Crystal  Symmetry  Method  Bulk modulus B$_{0}$ [GPa]
Er3Al2Cr2BiS12  C2/c  ML-r2SCAN meta-GGA  75
CaRuAl4  Pmma  ML-r2SCAN meta-GGA  77
rhombohedral Nd$_{2}$InP  R$\bar{3}$m  ML-r2SCAN+rVV10  61
rhombohedral Nb$_{13}$Ga$_{3}$Ge$_{5}$  R$\bar{3}$m  ML-r2SCAN meta-GGA  180
monoclinic Li$_{3}$Ti$_{4}$PdIr$_{3}$In$_{3}$Sn  Cm  ML-r2SCAN+rVV10  143
cubic SrCaSi  F$\bar{4}$3m  ML-r2SCAN meta-GGA  34.4
orthorhombic ZrRhGa$_{2}$  Cmcm  ML-r2SCAN meta-GGA  150
TiTa3Co8Al3Si  Cc  ML-r2SCAN meta-GGA  215
W5Si3  I4/mcm  ML-r2SCAN meta-GGA  283
tetragonal Cs$_{3}$Mn$_{3}$VI$_{12}$  I4$_{1}$/a  ML-r2SCAN+U+rVV10  15.1
Rb32Po7TeO8  Pmc21  ML-r2SCAN+rVV10  15.0
tetragonal Hf$_{2}$Pd$_{3}$CuP$_{4}$  P$\bar{4}$m2  ML-r2SCAN meta-GGA  157
tetragonal Zr$_{8}$Pt$_{3}$Ga  P4/mmm  ML-r2SCAN meta-GGA  135
CaFeSiWO8  C2  ML-r2SCAN meta-GGA  116
orthorhombic Zr$_{6}$Al$_{3}$Mo$_{8}$Ir$_{3}$W$_{10}$  Immm  ML-r2SCAN meta-GGA  236
Ni15O14  P4/ncc  ML-r2SCAN meta-GGA  199
orthorhombic Ni$_{3}$O$_{2}$  Cmcm  ML-r2SCAN meta-GGA  179
La3YRh8  R-3  ML-r2SCAN meta-GGA  145
tetragonal Al$_{3}$InBi$_{4}$Pd$_{24}$  P4mm  ML-r2SCAN meta-GGA  152
Ge2W4S3Br6O10  C2  ML-r2SCAN+rVV10  23.2
trigonal BaLaY$_{3}$Si$_{3}$O$_{13}$  P$\bar{3}$  ML-r2SCAN meta-GGA  126
Pd8Ge2Si  C2/m  ML-r2SCAN meta-GGA  165
Zn4NiAg5BiAu6  Amm2  ML-r2SCAN meta-GGA  114
Ba2Ga7Sn  P-4m2  ML-r2SCAN meta-GGA  51.9